Estimated by a model fitted to DFT

formula, case, theory, remark, 0/-1 ionization level above the VBM [eV]
monoclinic ZrO2, first-neighbour pair formed by one Cl atom in place of a host O atom and Cu occupying one Zr site, ML-estimated HSE06, shallow levels aren't counted, 1.83